Estimated by a model fitted to DFT

Task: estimate the ML-r2SCAN+rVV10 result for yttrium nitride (100) covered by SrMg2N2(10-11).
Answer: work of separation (WoS) 1.3 J m⁻²

Q: What does ML-r2SCAN+rVV10 give for lanthanum fluorosulfide (001) covered by VRh3(110) (remark: this method failed a lab check: work of separation)?
A: The work of separation (WoS) is 2 J m⁻².

Task: estimate the ML-r2SCAN+rVV10 result for manganese titanate (0001) covered by nickel(110) (remark: this method failed a lab check: work of separation).
Answer: work of separation (WoS) 1.6 J m⁻²

Q: What does ML-r2SCAN+rVV10 give for platinum(111) on top of B-terminated dimolybdenum boride (001) (remark: this method has passed no lab check, and failed one on pairs that react)?
A: The interfacial cleavage energy is 4.7 J m⁻².

Q: What does ML-r2SCAN+rVV10 give for NbBO4(110) covered by hexagonal gallium nitride (10-10)?
A: The work of separation (WoS) is 0.9 J m⁻².

Q: What does ML-r2SCAN+rVV10 give for I4/mcm Ta2B(101) on I4mm BaSrTi2O6(100) [perovskite (110)] (remark: this method failed a lab check: work of separation)?
A: The work of separation (WoS) is 2.4 J m⁻².

Q: What does ML-r2SCAN+rVV10 give for cobalt(II) fluoride (101) covered by Pd2Ge(11-21) (remark: this method failed a lab check: work of separation)?
A: The work of separation (WoS) is 0.8 J m⁻².

Q: What does ML-r2SCAN+rVV10 give for Sr2GeSe4(100) covered by hafnium triselenide (10-1)?
A: The work of separation (WoS) is 0.4 J m⁻².

Task: estimate the ML-r2SCAN+rVV10 result for F-43m Li2AgSb(100) on Fm-3m LiI(100).
Answer: work of separation (WoS) 0.3 J m⁻²

Task: estimate the ML-r2SCAN+rVV10 result for tin monosulfide (100) covered by palladium monosilicide (011) (remark: this method failed a lab check: work of separation).
Answer: work of separation (WoS) 0.8 J m⁻²

Q: What does ML-r2SCAN+rVV10 give for holmium monosulfide (100) covered by Ti3O(10-10)?
A: The work of separation (WoS) is 2.1 J m⁻².

Task: estimate the ML-r2SCAN+rVV10 result for yttrium tetraboride (100) covered by LaZn5(10-10).
Answer: work of separation (WoS) 2.5 J m⁻²

Task: estimate the ML-r2SCAN+rVV10 result for cubic gallium nitride (110) covered by MgAu(110) (remark: this method failed a lab check: work of separation).
Answer: work of separation (WoS) 2.5 J m⁻²

Q: What does ML-r2SCAN+rVV10 give for P6/mmm YGa2(0001) on Pm-3n Nb3Sn(100)?
A: The work of separation (WoS) is 2.9 J m⁻².

Q: What does ML-r2SCAN+rVV10 give for silver indium oxide (01-12) covered by molybdenum disilicide (001) (remark: this method failed a lab check: work of separation)?
A: The work of separation (WoS) is 2.2 J m⁻².

Q: What does ML-r2SCAN+rVV10 give for beryllium(0001) on top of cobalt monosilicide (110) (remark: this method has passed no lab check, and failed one on pairs that react)?
A: The interfacial cleavage energy is 2.5 J m⁻².

Q: What does ML-r2SCAN+rVV10 give for barium fluoride (110) covered by KAgO(101)?
A: The work of separation (WoS) is 0.5 J m⁻².

Task: estimate the ML-r2SCAN+rVV10 result for NdMg2(111) covered by tantalum(111).
Answer: work of separation (WoS) 3 J m⁻²

Q: What does ML-r2SCAN+rVV10 give for potassium bromide (110) covered by TiTc(110) (remark: this method failed a lab check: work of separation)?
A: The work of separation (WoS) is 0.5 J m⁻².

Task: estimate the ML-r2SCAN+rVV10 result for P63/mmc Ti2AlC(0001) on P63mc BeO(10-10) (remark: this method failed a lab check: work of separation).
Answer: work of separation (WoS) 1.8 J m⁻²

Q: What does ML-r2SCAN+rVV10 give for NdZn(110) covered by diniobium carbide (201)?
A: The work of separation (WoS) is 3 J m⁻².

Q: What does ML-r2SCAN+rVV10 give for Fm-3m Pd(111) on Pnma PtGe(011)?
A: The work of separation (WoS) is 3.1 J m⁻².

Task: estimate the ML-r2SCAN+rVV10 result for magnesium oxide (100) covered by KNdS2(0001).
Answer: work of separation (WoS) 0.2 J m⁻²

Q: What does ML-r2SCAN+rVV10 give for Pm-3m ScPd3(100) on Pnma Ir3Si4(100)?
A: The work of separation (WoS) is 4 J m⁻².